Within ML-r2SCAN, the (21-31) facet of Al$_{2}$Mo (#180) is found to have a surface energy of 1.99 J/m2.
Within ML-r²SCAN+rVV10, Ni2C3Cl3F7 (P1) is found to have an estimated band gap of 2.57 eV.